# Neural-network predictions for possibly hypothetical materials (not first-principles results)

At the ML-r2SCAN+rVV10 level, SnAlCaO₂ [P3̄m1] shows an estimated band gap of 0.0 eV.
According to ML-r2SCAN+U+rVV10, TlCrCl₆ [C2] has an estimated band gap of 2.0 eV.
According to ML-DFT-r2SCAN, Sc3Pt2Sn3 [C2/m] has an estimated band gap of 0.0 eV.
At the ML-DFT-r2SCAN level, LaAl5Ag2 [Immm] shows an estimated band gap of 0.0 eV.
At the ML-DFT-r2SCAN level, Ba4RhGa [C2/c] shows an estimated band gap of 0.0 eV.
At the ML-DFT-r2SCAN level, BaTa2O6 [C2/m] shows an estimated band gap of 4.7 eV.
According to ML-DFT-r2SCAN, Sm3ThN4 [R-3m] (remark: 4f levels left out) has an estimated band gap of 0.0 eV.
At the ML-DFT-r2SCAN level, Zn₅Ge [P2₁/m] shows an estimated band gap of 0.0 eV.